At the ML-DFT (r2SCAN) level, Ti8NiSr18O36 [C2/m] shows a static εr of 48.6.
According to ML-DFT (r2SCAN), AgK3Se2O6 [Pc] has a static εr of 7.8.
At the ML-r²SCANh level, GaLiSi5As6 [P31m] shows a static εr of 10.4.
According to ML-r²SCAN+U and HSE06, GdCr2VO6 [R3] has a static εr of 15.4.
According to ML-r²SCANh, Cu3In3Zr3S10 [Pnma] has a static εr of 34.0.
According to ML-r²SCANh, C15H18ClNO4S [P2_1] has a static εr of 3.65.
According to ML-r²SCAN+U and HSE06, AgFeV2O7 [P-1] has a static εr of 14.5.
According to ML-r²SCAN+U and HSE06, barite-type RaSO4 has a static εr of 9.6.